HgZn<sub>2</sub>Pa (space group P6<sub>3</sub>/mmc)
functional: ML-r2SCAN meta-GGA
formation energy from the elements: -0.12 eV/atom

RhSc<sub>6</sub>N<sub>4</sub> (space group I4/mmm)
functional: ML-r2SCAN meta-GGA
electrical resistivity at 300 K: 16.5 μΩ-cm